Estimates, from a fitted model

# ML-estimated enthalpy of formation ΔH_f [eV/atom]; ML-estimated Young modulus [GPa]; ML-estimated highest phonon frequency [cm⁻¹]; ML-estimated rigidity [GPa]; ML-estimated melting temperature T_m [K]
PH3: 0.02 9.9 2844 3.95 210
NaH2NO3: -0.90 26.1 2555 10.0 490
In1.8765Al0.2085Se3 (space group #227): -0.68 46.5 323 17.9 1200
Gd2GeO5: -3.21 127 820 49.2 2100
Cr23N6: -0.24 302 647 115 1700
SbF5: -2.26 34.3 745 14.5 370
TeZnO4: -1.38 191 803 73 1300
ScBr3: -1.99 25.9 283 10.0 1000
V2As3: -0.45 197 329 83 1500
Fe4Mg5: 0.04 94 343 36.5 1100
ScIn5As4P2: -0.45 68 339 26.4 1200
Ge3P4 (space group #176): -0.08 78 410 30.8 1100
NiF3: -1.85 80 584 36.1 890
S2N: 0.40 15.8 1081 6.3 370
SiBI: -0.20 47.3 1188 19.4 1000
Tb0.05Sm1.95BiO2: -2.83 81 450 32.0 1800
Be3As2: -0.28 130 602 55 1800
AlSn: 0.01 70 261 27.9 630
SnCl4 (space group #43): -1.07 11.4 399 4.40 290
Rb3AsO4: -1.96 33.5 813 13.0 1200
Ti4Ni: -0.15 100 288 36.6 1500
Sr3Sc2F12: -4.26 92 516 36.0 1300
Sb3Au5: -0.03 63 157 21.7 820
Mg3MoO6: -2.67 191 825 73 1900